Estimates, from a fitted model

# ML-estimated volume per atom [Å³ per atom]; ML-estimated Debye temperature [kelvins]; ML-estimated thermal conductivity k [W/(m K)]
InBi4GaS9, 24.2 210 0.67
LaRh3Si, 16.78 290 20.1
Sr2Li2AlV3O12, 12.51 470 2.02
Ni0.2Ge0.8, 16.61 340 30.1
SiH6As2ICl3O, 19.31 160 0.94
SnAsSe, 24.9 210 1.51
LiLaTe2O6, 15.28 280 1.32
CaGe3O8, 12.21 420 3.11